Estimates for ideal, clean interfaces

1. OsAs$_2$(010)/MgGeP$_2$(110): ML-predicted r2SCAN+rVV10 work of separation 1.85 J/m²
2. ZrRh$_3$(110)/CuScO$_2$(10$\bar{1}$0): ML-predicted r2SCAN+rVV10 (remark: this method failed a lab check: work of separation) work of separation 1.59 J/m²
3. In(101) on a ZrO$_2$(110) (polar orthorhombic hafnia type) substrate: ML-predicted r2SCAN+rVV10 (remark: this method failed a lab check: a work of adhesion's change between two substrates) work of separation 0.82 J/m²
4. Ir$_3$Ge$_7$(100)/Bi$_2$OS$_2$(001): ML-predicted r2SCAN+rVV10 (remark: this method failed a lab check: work of separation) work of separation 0.63 J/m²
5. CdTe(110)/K$_2$S(111): ML-predicted r2SCAN+rVV10 work of separation 0.22 J/m²
6. Mo(110)/CdSnAs$_2$(110): ML-predicted r2SCAN+rVV10 (remark: this method failed a lab check: work of separation) work of separation 2.62 J/m²
7. Pt(111) on a rock salt-structured NbN(110) substrate: ML-predicted r2SCAN+rVV10 (remark: this method has passed no lab check, and failed one on pairs that react) work of separation 4.32 J/m²
8. P63/mmc Zr(10-11) on P-3m1 SrMg2N2(0001): ML-predicted r2SCAN+rVV10 (remark: this method failed a lab check: work of separation) work of separation 1.99 J/m²
9. AcH$_2$(110)/hexagonal Co(0001): ML-predicted r2SCAN+rVV10 work of separation 1.62 J/m²
10. V(110) on a TiSi$_2$(010) (C54 type) substrate: ML-predicted r2SCAN+rVV10 (remark: this method has passed no lab check, and failed one on pairs that react) work of separation 4.45 J/m²
11. IrSi(011)/hexagonal NbN(10$\bar{1}$0): ML-predicted r2SCAN+rVV10 work of separation 2.16 J/m²
12. P6/mmm YB2(10-10) on P6/mmm NbAu2(10-11): ML-predicted r2SCAN+rVV10 work of separation 3.94 J/m²